Surrogate-model predictions

ML-estimated HSE06 gives Be replacing a Si atom next to Be on the Si site in β-Si3N4 [P63/m] (remark: shallow levels aren't counted) a ε(0/-1) above the valence band maximum of 0.84 eV. estimated HSE06 gives the nearest-neighbour pair of one Sb atom in place of a host Zn atom and the Y-on-Zn substitution in InGaZnO4 [P2/m] (an ordered alloy) (remark: shallow levels aren't counted) a thermodynamic charge transition level (+2/+1) from the valence band of 2.97 eV. ML-estimated HSE06 gives the S_O-Mn_i complex in α-Al2O3 (remark: shallow levels aren't counted) a thermodynamic charge transition level (+3/+2) from the valence band of 1.91 eV. ML-HSE06 predicts that a complex of the La-on-Hf substitution and substitutional Ga on the Hf site at nearest-neighbour separation in HfZrO4 [Pc] (an ordered alloy) (remark: shallow levels aren't counted) has a thermodynamic -2/-4 level above the valence band of 5.46 eV. ML-predicted HSE06 predicts that the Ag-on-Zn substitution paired with the F_i defect at nearest-neighbour distance in zinc-blende ZnSe [F-43m] (remark: shallow levels aren't counted) has a E(-1/-2) − E_VBM of 0.98 eV. surrogate HSE06 gives Be occupying one B site adjacent to Br on the N sublattice in bulk hexagonal BN (remark: shallow levels aren't counted) a position of the +1/-1 level above the VBM of 4.42 eV. ML-HSE06 gives a complex of the Ge_Al substitutional defect and Br at a site normally held by N at nearest-neighbour separation in 2H-AlN (remark: shallow levels aren't counted) a location of ε(+1/-1) above the valence band edge of 4.82 eV. surrogate HSE06 gives substitutional Sb on the Ga site next to the Sb-on-Ga substitution in beta-Ga2O3 (remark: shallow levels aren't counted) a thermodynamic charge transition level (+2/0) from the valence band of 3.39 eV. ML-HSE06 predicts that the Ge_Ga-Cl_i pair in wurtzite GaN (remark: shallow levels aren't counted) has a transition level above valence band (+2/+1) of 1.81 eV. ML-HSE06 gives the first-neighbour pair formed by a single Ta atom replacing Si and Zn occupying one Si site in Si2N2O [Cmc21] (remark: shallow levels aren't counted) a -2/-3 level relative to the VBM of 6.02 eV. ML-predicted HSE06 predicts that a nearest-neighbor pair of an extra, interstitial Cl atom and an extra, interstitial Cl atom in diamond (remark: shallow levels aren't counted) has a transition level for +2/+1 relative to the VBM of 1.36 eV. estimated HSE06 gives substitutional molybdenum on the hafnium sublattice beside iron on the hafnium site in hafnon, HfSiO4 (remark: shallow levels aren't counted) a transition level for +1/0 relative to the VBM of 2.76 eV. surrogate HSE06 predicts that a complex of Hf on the Sc sublattice and interstitial K at nearest-neighbour separation in cubic Sc2O3 (remark: shallow levels aren't counted) has a 0/-1 level relative to the VBM of 5.69 eV. surrogate HSE06 predicts that a Sc_Hf substitution paired with a manganese atom at an interstitial site in monoclinic HfO2 (remark: shallow levels aren't counted) has a +2/+1 ionization level above the VBM of 2.26 eV. ML-predicted HSE06 predicts that Be at a site normally held by Si directly beside the C-on-O substitution in α-quartz SiO2 (remark: shallow levels aren't counted) has a location of ε(0/-1) above the valence band edge of 4.85 eV. ML-HSE06 gives the As_O-Li_Zr pair in monoclinic ZrO2 (remark: shallow levels aren't counted) a position of the +4/+2 level above the VBM of 2.03 eV. ML-estimated HSE06 predicts that a nearest-neighbor pair of yttrium on the gallium site and arsenic in place of one gallium atom in zinc-blende GaAs [F-43m] (remark: shallow levels aren't counted) has a (+2/+1) level measured from the valence band maximum of 0.48 eV. surrogate HSE06 gives a vacancy of Al next to interstitial N in zinc-blende AlAs (remark: shallow levels aren't counted) a E(+1/0) − E_VBM of 0.23 eV. ML-HSE06 predicts that the O vacancy with C at an interstitial site as its nearest neighbour in wurtzite ZnO [P63mc] (remark: shallow levels aren't counted) has a transition level above valence band (+4/+2) of 0.1 eV. surrogate HSE06 predicts that boron replacing an indium atom next to a Be_i interstitial in zinc-blende InP [F-43m] (remark: shallow levels aren't counted) has a +2/0 level, VBM-referenced of 1.16 eV. estimated HSE06 gives a Fe interstitial beside Ta at an In site in bixbyite In2O3 (remark: shallow levels aren't counted) a ε(+4/+3) above the valence band maximum of 1.34 eV. ML-HSE06 gives the nearest-neighbour configuration of an empty O lattice site and one Ti atom in place of a host Sn atom in rutile SnO2 (remark: shallow levels aren't counted) a ε(+1/0) referenced to the valence band edge of 2.71 eV. estimated HSE06 gives N at a site normally held by O paired with a single N atom replacing O at nearest-neighbour distance in hexagonal La2O3 (remark: shallow levels aren't counted) a location of ε(+3/+2) above the valence band edge of 2.37 eV. estimated HSE06 predicts that iron substituting for boron paired with germanium at a boron site in zinc-blende BAs (remark: shallow levels aren't counted) has a E(+2/0) − E_VBM of 0.34 eV. ML-predicted HSE06 gives a V_Al vacancy beside In on the La site in rhombohedral LaAlO3 (remark: shallow levels aren't counted) a ε(-1/-3) above the valence band maximum of 1.13 eV. estimated HSE06 gives the V_C defect in the first coordination shell of one Si atom in place of a host C atom in 4H-SiC (remark: shallow levels aren't counted) a position of the +1/0 level above the VBM of 1.52 eV. ML-HSE06 gives iodine substituting for tellurium next to indium at a cadmium site in zinc-blende CdTe [F-43m] (remark: shallow levels aren't counted) a +2/0 level relative to the VBM of 1.37 eV. ML-predicted HSE06 predicts that the 1NN complex of the Mo interstitial with an extra Be atom between lattice sites in 2H-MoS2 (remark: shallow levels aren't counted) has a ε(+1/0) referenced to the valence band edge of 1.18 eV.